Estimated by a model fitted to DFT

rhombohedral ZnSnF6(01-12)/tetragonal SrCu2O2(100) interface by ML-r²SCAN+rVV10 => interfacial work of separation 0.7 J/m²
trigonal Ti3O(0001)/cubic BN(100) interface by ML-r²SCAN+rVV10 (remark: this method failed a lab check: work of separation) => interfacial work of separation 5.7 J/m²
face-centered cubic Ag(110)/B35 CoSn(10-10) interface by ML-r²SCAN+rVV10 => interfacial work of separation 2.6 J/m²
cubic CaF2(111)/cubic GaN(111)A interface by ML-r²SCAN+rVV10 => interfacial work of separation 1.4 J/m²
cubic AlP(100)/tetragonal BaSrTi2O6(100) [perovskite (110)] interface by ML-r²SCAN+rVV10 => interfacial work of separation 1.4 J/m²
tetragonal Cr5B3(101)/trigonal SnS2(0001) interface by ML-r²SCAN+rVV10 (remark: this method failed a lab check: work of separation) => interfacial work of separation 3.2 J/m²
tetragonal Ta5Si3(211)/tetragonal NbP(103) interface by ML-r²SCAN+rVV10 => interfacial work of separation 3.5 J/m²
I4/mmm In(001) on P63/mcm Zr5Si3(10-10) by ML-r²SCAN+rVV10 => interfacial work of separation 2.7 J/m²
Zr(0001) on a Sn-terminated Zr2SnC(0001) (211 MAX structure) substrate by ML-r²SCAN+rVV10 (remark: this method has passed no lab check, and failed one on pairs that react) => interfacial work of separation 3.5 J/m²
hexagonal Re(10-10)/B1 KF(100) interface by ML-r²SCAN+rVV10 (remark: this method failed a lab check: work of separation) => interfacial work of separation 0.5 J/m²
face-centered cubic Rh(111)/hexagonal MoS2(0001) interface by ML-r²SCAN+rVV10 (remark: this method failed a lab check: work of separation) => interfacial work of separation 1.7 J/m²
L12 VRh3(100)/body-centered cubic V(110) interface by ML-r²SCAN+rVV10 => interfacial work of separation 5.6 J/m²
inverse perovskite Ti3InN(111)/cubic SrMg(111) interface by ML-r²SCAN+rVV10 => interfacial work of separation 2 J/m²
wurtzite-stannite Cu2CdSiS4(010)/anti-K2NiF4-type Ca4P2O(110) interface by ML-r²SCAN+rVV10 => interfacial work of separation 0.6 J/m²
α-V3S(100)/anti-Ruddlesden-Popper Na4OI2(001) interface by ML-r²SCAN+rVV10 (remark: this method failed a lab check: work of separation) => interfacial work of separation 0.8 J/m²
P-3m1 NiTe2(0001) on P-3m1 MgBr2(0001) by ML-r²SCAN+rVV10 (remark: this method failed a lab check: work of separation) => interfacial work of separation 0.2 J/m²
rhombohedral NaInS2(10-14)/rhombohedral BiI3(01-12) interface by ML-r²SCAN+rVV10 => interfacial work of separation 0.3 J/m²
cubic TiW(110) [bcc (110)]/rhombohedral CuInO2(01-12) interface by ML-r²SCAN+rVV10 (remark: this method failed a lab check: work of separation) => interfacial work of separation 3.1 J/m²
tetragonal Mo2N(001)/monoclinic HfTe3(001) interface by ML-r²SCAN+rVV10 => interfacial work of separation 1.6 J/m²
tetragonal AgGaS2(103)/antifluorite K2Te(111) interface by ML-r²SCAN+rVV10 => interfacial work of separation 0.5 J/m²
hcp Er(10-11)/monoclinic MgWO4(010) interface by ML-r²SCAN+rVV10 (remark: this method failed a lab check: work of separation) => interfacial work of separation 2.2 J/m²
hexagonal Pm(0001)/orthorhombic Nb2B3(010) interface by ML-r²SCAN+rVV10 => interfacial work of separation 3.1 J/m²
tetragonal Ti2N(210)/cubic LaMg2(111) interface by ML-r²SCAN+rVV10 => interfacial work of separation 2.5 J/m²
CrSi2-type TaGe2(0001)/tetragonal TiAl(101) interface by ML-r²SCAN+rVV10 => interfacial work of separation 4 J/m²
cubic LaMg2(110)/cubic TiN(100) interface by ML-r²SCAN+rVV10 => interfacial work of separation 1.6 J/m²
CaF2-type NiSi2(110)/monoclinic Ta2O5(110) interface by ML-r²SCAN+rVV10 (remark: this method failed a lab check: work of separation) => interfacial work of separation 0.8 J/m²
fluorite-type DyH2(111)/hexagonal Zr(10-11) interface by ML-r²SCAN+rVV10 => interfacial work of separation 2.1 J/m²
P63/mmc V2AlC(0001) on R-3m Ca2AsI(10-11) by ML-r²SCAN+rVV10 (remark: this method failed a lab check: work of separation) => interfacial work of separation 1.4 J/m²
cubic ZrN(100)/orthorhombic SrSn(111) interface by ML-r²SCAN+rVV10 => interfacial work of separation 1 J/m²
Pnma Ir2Si(100) on Fm-3m MgS(100) by ML-r²SCAN+rVV10 (remark: this method failed a lab check: work of separation) => interfacial work of separation 1.5 J/m²
Fd-3m Ge(100) on F-43m ZrCoBi(100) by ML-r²SCAN+rVV10 => interfacial work of separation 2.1 J/m²
face-centered cubic Pt(100)/cubic V3Si(111) interface by ML-r²SCAN+rVV10 => interfacial work of separation 5.6 J/m²